Machine-learning estimates, not calculations

- 3C-SiC (F-43m, No. 216), Fe<sub>i</sub> diffusion, singly positive: ML-estimated DFT-HSE06 migration barrier 2.48 eV
- SiGe (F-43m), Mn migration by the interstitial mechanism, ordered zinc-blende, charge +2: ML-estimated DFT-r2SCAN migration barrier 0.68 eV
- θ-Al<sub>2</sub>O<sub>3</sub> (C2/m, No. 12), vacancy-assisted diffusion of substitutional phosphorus on oxygen sites, singly negative: ML-DFT-r2SCAN migration barrier 4.23 eV
- zincblende ZnS (F-43m, No. 216), Zr<sub>i</sub> diffusion, net charge +4: surrogate DFT-r2SCAN migration barrier 1.9 eV